Rough figures, taken from calculations and perturbed at random

c-In2O3, Hf on the In site next to an extra, interstitial O atom by approximate HSE06 → binding energy (positive if they attract) (Hf_In(+1) + O_i(0) → Hf_In–O_i(+1)) 0.27 eV
hexagonal La2O3, fluorine substituting for oxygen paired with a strontium atom occupying a lanthanum site by approximate HSE06 → complex binding energy with E_F at mid-gap 0.37 eV
beta-Ga2O3 (C2/m), single Hf atom replacing Ga and the S_O substitutional defect side by side by approximate HSE06 → equilibrium binding energy at the conduction band's bottom -0.91 eV
HfO2 (Pca21), nearest-neighbour configuration of Al at a site normally held by Hf and a single La atom replacing Hf by approximate HSE06 (remark: the host may rearrange around Al_Hf–La_Hf(+1); the host may rearrange around La_Hf(+1)) → association energy for Al_Hf(0) + La_Hf(+1) → Al_Hf–La_Hf(+1) 1.3 eV
monoclinic ZrO2 (P21/c), N replacing an O atom beside Cl replacing an O atom by approximate HSE06 → E(0/-1) − E_VBM 5.52 eV
2H-AlN, Li_Al-S_N pair by approximate HSE06 → thermodynamic charge transition level (+2/+1) from the valence band 0.26 eV
4H-SiC, C interstitial adjacent to a single Cl atom replacing C by approximate HSE06 (remark: Cl_C–C_i(0) has rearranged away from the named sites; Cl_C–C_i(-1) has rearranged away from the named sites) → ε(0/-1) above the valence band maximum 3.07 eV
ZrSiO4, He in interstitial configuration [0], zircon-type by approximate r2SCAN → migration barrier (along [0 0 1]) 0.36 eV